{"formula": "monoclinic LaMoBO6", "sg": "No. 4", "xc": "ML-r²SCAN", "remark": "without LO-TO splitting", "highest-frequency Γ mode without LO–TO splitting [cm-1]": 1337}
{"formula": "orthorhombic CsRb5Te3 (cesium rubidium telluride)", "sg": "No. 62", "xc": "ML-r2SCAN+rVV10", "remark": "without LO-TO splitting", "highest-frequency Γ mode without LO–TO splitting [cm-1]": 130}
{"formula": "orthorhombic MgGa2HgTe5 (magnesium gallium mercury telluride)", "sg": "No. 31", "xc": "ML-r2SCAN+rVV10", "remark": "without LO-TO splitting", "highest-frequency Γ mode without LO–TO splitting [cm-1]": 280}
{"formula": "orthorhombic VO(Bi2O7)(BiO4)", "sg": "No. 73", "xc": "ML-r2SCAN+rVV10", "remark": "without LO-TO splitting", "highest-frequency Γ mode without LO–TO splitting [cm-1]": 1190}